Rough figures, taken from calculations and perturbed at random

We ran approximate DFT-HSE06 on Sr_Hf-N_O in monoclinic HfO2 and found that its (-1/-3) CTL above the VBM is 2.57 eV.
We ran approximate DFT-HSE06 on Sc on Si's site next to vanadium (V, which isn't a vacancy) on Si's site in 4H-SiC (P63mc) and found that its (0/-1) CTL above the VBM is 1.65 eV.
When Sr_Zr-Cl_O in monoclinic ZrO2 (P2_1/c, #14) is calculated with approximate DFT-HSE06, the (+4/+3) CTL above the VBM is 0.12 eV.
When Sb on Si's site next to interstitial Si in diamond cubic Si (Fd-3m) is calculated with approximate DFT-HSE06 (remark: Sb_Si–Si_i(+1) is lower with its parts further apart), the (+1/0) CTL above the VBM is 1.07 eV.
We ran approximate DFT-HSE06 on Sc_Hf-Al_Hf in ordered Hf0.5Zr0.5O2 (Pc, #7) (ordered alloy) (remark: the host may rearrange around Al_Hf–Sc_Hf(+1); the host may rearrange around Al_Hf–Sc_Hf(0)) and found that its (+1/0) CTL above the VBM is 0.32 eV.
We ran approximate DFT-HSE06 on C on O's site next to Hf on Si's site in alpha-quartz SiO2 (P3221) (remark: C_O–Hf_Si(+3) has rearranged away from the named sites; C_O–Hf_Si(+3) may not be converged; C_O–Hf_Si(+2) may not be converged; the host may rearrange around C_O–Hf_Si(+2); the host may rearrange around C_O–Hf_Si(+3)) and found that its (+3/+2) CTL above the VBM is 0.77 eV.
We ran approximate DFT-HSE06 on Mg_Al-Li_Al in AlN and found that its (0/-1) CTL above the VBM is 0.89 eV.
We ran approximate DFT-HSE06 on C on N's site next to a vacancy of B in h-BN (P63/mmc) (remark: C_N–v_B(+2) can rearrange into a lower defect; C_N–v_B(+1) can rearrange into a lower defect; C_N–v_B can rearrange into a lower defect) and found that its (+2/+1) CTL above the VBM is 2.48 eV.
When V_Zn-V_Zn in InGaZnO4 (P2/m, #10) (ordered alloy) is calculated with approximate DFT-HSE06 (remark: v_Zn–v_Zn(0) can rearrange into a lower defect; v_Zn–v_Zn can rearrange into a lower defect), the (0/-1) CTL above the VBM is 1.8 eV.
We ran approximate DFT-HSE06 on Be_C-Be_C in cubic diamond (C) and found that its (-1/-2) CTL above the VBM is 2.09 eV.
When Be on Ga's site next to Mg on Ga's site in wurtzite GaN (P63mc) is calculated with approximate DFT-HSE06 (remark: the host may rearrange around Be_Ga–Mg_Ga(+1)), the (+1/-1) CTL above the VBM is 0.33 eV.